Estimated by a model fitted to DFT

When a complex of Ge occupying one C site and O on the C sublattice at nearest-neighbour separation in 4H-SiC is calculated with ML-estimated HSE06, the neutral-state association energy is 0.92 eV. When a Fe atom occupying an Al site next to substitutional Zn on the Al sublattice in w-AlN is calculated with ML-estimated HSE06, the binding energy of the complex formed via Fe_Al(+1) + Zn_Al(0) → Fe_Al–Zn_Al(+1) is 0.16 eV. When the Hf-on-Ti substitution with Li occupying one Sr site as its nearest neighbour in tetragonal SrTiO3 is calculated with ML-estimated HSE06, the binding energy, neutral complex from neutral partners is 0.03 eV. We ran ML-predicted HSE06 on Ag on Hf's site next to S on O's site in HfO2 [Pca21] and found that its E_B (neutral) is 3.99 eV. When a Ca atom occupying a La lattice site paired with a vanadium interstitial defect in hexagonal lanthana is calculated with surrogate HSE06, the association energy (> 0 is attractive) for (Ca(La)–vanadium(i))^{0} from Ca(La)^{-} + vanadium(i)^{+} is 0.5 eV. When diffusing Ni interstitials with charge +1 in orthorhombic YF3 is calculated with ML-predicted HSE06, the migration enthalpy is 1.22 eV. We ran surrogate HSE06 on a Be_i interstitial beside a La_Ga substitution in wurtzite GaN [P63mc] (remark: shallow levels aren't counted) and found that its ε(+2/+1) referenced to the valence band edge is 3.18 eV. When Br interstitial in charge state +3 in fluorite CaF2 is calculated with ML-estimated r2SCAN, the migration barrier is 1.77 eV. When the Ag_Zn-O_Zn complex in InGaZnO4 [P2/m] (an ordered alloy) is calculated with ML-estimated HSE06 (remark: shallow levels aren't counted), the E(+1/0) − E_VBM is 1.42 eV. When a complex of Sc substituting for Zr and one K atom in an interstitial position at nearest-neighbour separation in monoclinic ZrO2 [P21/c] is calculated with surrogate HSE06, the binding energy (attraction positive) for Sc_Zr(0) + K_i(+1) → Sc_Zr–K_i(+1) is 0.34 eV. When a nearest-neighbor pair of a N atom occupying an O site and substitutional Cd on the Si sublattice in α-quartz SiO2 [P3221] is calculated with surrogate HSE06, the binding energy of the -3 complex is -1.92 eV. When a complex of Nb replacing a Sn atom and Nb substituting for Sn in cassiterite (SnO2) is calculated with ML-HSE06, the binding energy (positive if they attract) (between neutral defects) is -0.18 eV. When interstitial Ba atoms in the +2 charge state in Y2O3 [Ia-3] (bixbyite) is calculated with ML-estimated HSE06, the activation energy for migration is 1.79 eV. When F_Te with a neighbouring V_Te in charge state +3 in CdTe [F-43m] (zinc-blende) is calculated with estimated HSE06, the migration barrier is 1.36 eV. We ran ML-HSE06 on a complex of the silicon vacancy and an extra, interstitial manganese atom in silicon (remark: shallow levels aren't counted) and found that its transition level for +1/0 relative to the VBM is 0.36 eV. We ran surrogate HSE06 on the Sn-on-W substitution next to one As atom in place of a host S atom in tungstenite (WS2) [P63/mmc] (remark: shallow levels aren't counted) and found that its -1/-2 charge-state transition energy above the VBM is 0.75 eV. We ran surrogate HSE06 on a Zn atom occupying a C site next to a C_i interstitial in diamond and found that its binding energy with the Fermi level at the conduction band's bottom is 0.75 eV. We ran ML-HSE06 on calcium in place of one gallium atom next to tin in place of one gallium atom in β-Ga2O3 [C2/m] and found that its binding energy with pair and constituents neutral is 3.84 eV. We ran ML-r2SCAN on the 0 state of Ru interstitial in HfSiO4 (zircon-type) and found that its migration energy is 1.07 eV. We ran surrogate HSE06 on Fe on Zn's site next to interstitial Cl in sphalerite ZnTe (remark: shallow levels aren't counted) and found that its 0/-1 ionization level above the VBM is 0.56 eV. We ran ML-estimated HSE06 on interstitial Fe beside a Ga atom occupying a P site in zinc-blende GaP [F-43m] and found that its fixed-charge binding energy for Ga_P(0) + Fe_i(+1) → Ga_P–Fe_i(+1) is 0.74 eV. When C at a site normally held by P adjacent to the Fe interstitial in zinc-blende InP is calculated with estimated HSE06, the binding energy at E_F = the valence band's top is 1.14 eV. When Ge substituting for Zr next to La substituting for Hf in HfZrO4 [Pc] (an ordered alloy) is calculated with surrogate HSE06, the energy gain upon Ge_Zr(0) + La_Hf(0) → Ge_Zr–La_Hf(0) is 0.67 eV. We ran ML-HSE06 on the P_Ga substitutional defect with one Si atom in place of a host As atom as its nearest neighbour in zinc-blende GaAs and found that its binding energy (positive if they attract) (P_Ga(+2) + Si_As(-1) → P_Ga–Si_As(+1)) is 1.07 eV.